ML-r2SCAN+rVV10 predicts that P21/c BaO2H2(001) on R-3m NaLuS2(0001) (remark: this method failed a lab check) has a work of separation of 0.86 J/m².